compound; space group; theory; remark; result
BeY on amorphous HfO2; -; ML-DFT (r2SCAN); "a learned potential made the glass; this method failed a lab check"; effective work function 3.30 eV
Ra3MnS4; I4/mmm; ML-hybrid DFT (HSE06); -; electronic permittivity 4.76